Compound & Symmetry & Method & Remark & Result \\
\hline
melt-quenched amorphous 80TeO₂–20TiO₂ (mol%) & - & ML-r²SCAN+rVV10 & a learned potential made the glass & formation energy E_f -1.51 eV per atom \\
CaLaMgSn(111) & F4̄3m & ML-r²SCAN & - & electron work function 2.87 eV \\